Surrogate-model predictions (not simulated directly)

crystal  space group  case  functional  remark  result
interface between Mg2Y and Ga2AsSb(001)  -  -  ML-DFT-r2SCAN  -  interface energy -1.21 J/m²
AlSb2  R-3m, no. 166  -  ML-DFT-r2SCAN  -  estimated band gap 0.04 eV
Mg0.7Ta0.3O1.45/GaN stack  -  -  ML-r2SCAN with hybrid band edges  a learned potential made the glass; this method failed a lab check  electron barrier 1.63 eV
BaNb2V2O11  R-3m  (0001) surface, from the bulk band edges  ML-DFT-HSE06  -  ionization energy 6.30 eV
P63mc ZnO(10-10) on Fd-3m Si(111)  -  -  ML-r2SCAN+rVV10  this method failed a lab check  work of separation 2.32 J/m²
AgC2S2O6F6 bilayer  -  -  ML-r2SCAN+rVV10  this method failed a lab check  work of separation 0.157 J/m²
GaAs/Al0.125Ga0.875As0.5P0.5 heterostructure grown on Ge(110)  -  -  ML-HSE06 with spin–orbit coupling  this method failed a lab check  hole barrier from the first layer into the second 0.24 eV
Ba2BeTe3  Pnma, no. 62  -  ML-DFT-r2SCAN  -  bulk modulus 31.2 GPa